Predictions of a model fitted to DFT for materials that may not exist (not calculations):

compound & space group & theory & bulk modulus K [GPa] \\
\hline
La6 P3 Pt1 & Cmc2_1 & ML-r2SCAN & 54 \\
Ag3 Ca1 In3 Pt4 Sr1 & P6/mmm & ML-r2SCAN & 93 \\
Ge1 N1 Sr1 & Cm & ML-r2SCAN+rVV10 & 48.5 \\
Ni1 O9 Ra3 Sn2 & P-3m1 & ML-r2SCAN+U & 130 \\
O6 Pd1 Sn1 Sr2 & P2_1/c & ML-r2SCAN & 162 \\
As1 Ba1 N1 & C2/m & ML-r2SCAN+rVV10 & 35.6 \\
Cu13CrGe3S16 & P-43n & ML-r2SCAN & 85 \\
Ba1 N1 Sn1 & P4/nmm & ML-r2SCAN+rVV10 & 54 \\
Ga1 La1 Pt1 Y1 & Amm2 & ML-r2SCAN & 75 \\
Au18 Cd4 K1 La9 & P4/mmm & ML-LDA & 81 \\
Na1 Se8 Ti6 & R-3 & ML-PBEsol & 70 \\
As1 Hf15 O32 & P1 & ML-r2SCAN+U & 204 \\
C4 Ni3 Y1 & R-3m & ML-r2SCAN & 197 \\
BaMgSe2 & Pnma & ML-r2SCAN & 39.7 \\
ZnAlSbTe & P2221 & ML-r2SCAN+rVV10 & 53 \\
Ac5 S2 Se6 & P4_332 & ML-r2SCAN & 46.9 \\
Al1 Ga3 Sc3 & Cmcm & ML-r2SCAN & 87 \\
ScBO3 (scandium orthoborate) & Pnma & ML-r2SCAN & 166 \\
Ag5 Cl12 In2 & C2/m & ML-r2SCAN & 23.0 \\
Ag5 Ba4 Pd1 Sr1 & P-6m2 & ML-r2SCAN & 28.1 \\
YSc2Au3 & P4/mmm & ML-r2SCAN & 106 \\
Ag1 Ba3 Ge3 & C2/m & ML-r2SCAN & 36.1 \\
Co4 O8 Sr1 & R-3m & ML-r2SCAN & 109 \\
Mo4 Nb3 Te2 & P-3m1 & ML-r2SCAN & 99 \\
Ag5 Au5 Sn2 & C2/m & ML-r2SCAN & 108 \\
Ag1 Cr2 Mg3 Y3 & P-62m & ML-r2SCAN & 55 \\
Te1 Zr3 & I-4 & ML-r2SCAN & 109 \\
Hf4 Ir1 Mg2 Pt1 & Ima2 & ML-r2SCAN & 122 \\
Pd1 Sn1 Y1 Zr1 & F-43m & ML-r2SCAN & 102 \\
Ag1 Rh1 Sn3 Te2 Y3 & C2/m & ML-r2SCAN+rVV10 & 74 \\
In5 Ir3 La2 & Cmc2_1 & ML-r2SCAN & 102 \\
Ca2 Ga1 Ge3 Pt4 & P-4m2 & ML-r2SCAN & 120 \\